ML estimates for possibly hypothetical materials (not calculations)

[ML-r2SCAN+rVV10] amorphous 33.3Ta2O5·38.5TiO2·14.8Al2O3·13.3SiO2 (remark: a learned potential made the glass): density = 5.61 g/cm³
[ML-r2SCAN+rVV10] a-Ca0.6B0.4O0.903N0.198 (remark: a learned potential made the glass): density = 2.79 g/cm³
[ML-r2SCAN+rVV10] amorphous Te88Al12 oxide (remark: a learned potential made the glass): density = 5.35 g/cm³
[ML-r2SCAN+rVV10] a-In48Ge18Se34 (remark: a learned potential made the glass): density = 5.91 g/cm³
[ML-r2SCAN+rVV10] a-Ge28Sb72 (remark: a learned potential made the glass): density = 5.90 g/cm³
[ML-r2SCAN+rVV10] amorphous 41.8Al2O3·36.9SiO2·21.3HfO2 (remark: a learned potential made the glass): density = 4.03 g/cm³
[ML-r2SCAN+rVV10] amorphous Cu77Hf15Ti8 oxide (remark: a learned potential made the glass): density = 6.45 g/cm³
[ML-r2SCAN+rVV10] a-Ge34Sb26Te30Se10 (remark: a learned potential made the glass): density = 5.58 g/cm³